The ML-estimated Poisson ratio of Bi0.6Ho2.4NbO7 has a value of 0.31.
Typical value at room temperature, ML-estimated Poisson ratio of Be8Ir: 0.13
Parameter used for Cr3Rh (Pm-3n) — ML-estimated Poisson's ratio: 0.26